ML estimates for materials that may not exist (not simulated directly):

## film of Cd(0001) on trigonal boria-structured B2O3(01−11)
ML-r²SCAN+rVV10 results
remark: this method failed a lab check
work of separation (WoS): 0.25 J/m2

## film of In(101) on Ti-terminated aluminium diboride-structured TiB2(0001)
ML-r²SCAN+rVV10 results
remark: this method failed a lab check
work of separation (WoS): 3.25 J/m2